According to ML-HSE, Ca₂FeScAsO₃ (space group P4/nmm, no. 129) has an electron density-of-states effective mass of 1.36 m0. According to ML-r²SCAN+U+rVV10, C₂H₉MnNO₇P₂ (space group P-1, no. 2) has an electron density-of-states effective mass of 0.73 m0. According to ML-r²SCAN+rVV10, Ca7Br2I12 (space group P-6) has an electron density-of-states effective mass of 1.78 m0. According to ML-r²SCAN+U, FrUI₆ (space group R-3m, no. 166) has an electron density-of-states effective mass of 6.2 m0. According to ML-r²SCAN+rVV10, CsK₂Ag₃Sb₂ (space group R-3m, no. 166) has an electron density-of-states effective mass of 0.42 m0. At the ML-r²SCAN level, CsScSeS (space group P-1) shows an electron density-of-states effective mass of 2.38 m0. According to ML-r²SCAN, Na2Mg(CO3)2 (space group R-3m) has an electron density-of-states effective mass of 1.46 m0. According to ML-r²SCAN, LiNd₂Al₂BO₉ (space group P-1, no. 2) has an electron density-of-states effective mass of 3.5 m0.